Rough figures, taken from calculations and perturbed at random

crystal; case; method; remark; result
monoclinic HfO2; first-neighbour pair formed by substitutional Ca on the Hf site and an extra Cu atom between lattice sites; approximate HSE06; -; ε(-1/-3) − E_V 4.83 eV
monoclinic Ga2O3; Ga monovacancy adjacent to the Al-on-Ga substitution; approximate HSE06; "the host may rearrange around Al_Ga–v_Ga(-2); Al_Ga–v_Ga can rearrange into a lower defect"; E(-2/-3) − E_VBM 1.55 eV